Within ML-r2SCAN, the Ni_Ta–Ta_Ni double antisite in NiTaSi in No. 62 (charge: 0) is found to have an E_f (close antisite pair) of 2.59 eV.

Within ML-r2SCAN+rVV10, Sb and Tl on each other's sites in TlSb in F-43m (charge: 0) is found to have an E_f (close antisite pair) of 1.03 eV.

Within ML-r2SCAN, a single In ↔ V site swap in Bi4In3V3Li2 in No. 194 (charge: 0) is found to have an E_f (close antisite pair) of 1.51 eV.

Within ML-r2SCAN, the Al_Y–Y_Al double antisite in AlYO3 in No. 62 (charge: 0) is found to have an E_f (close antisite pair) of 4.87 eV.

A single Mg ↔ V site swap in VMg3O4 in No. 65 (charge: 0) was studied in ML-r2SCAN+U, where its E_f (close antisite pair) equals -0.01 eV.

Na and Ga on each other's sites in NaGa3As2Se2 in P-4m2 (charge: 0) was studied in ML-r2SCAN+rVV10, where its E_f (close antisite pair) equals 1.78 eV.

The Sc_P–P_Sc double antisite in Sc3P in No. 82 (charge: 0) was studied in ML-r2SCAN, where its E_f (close antisite pair) equals 3.80 eV.

Within ML-r2SCAN, Ir and Ac on each other's sites in Ac5IrPb4O18 in C2/c (charge: 0) is found to have an E_f (close antisite pair) of 3.24 eV.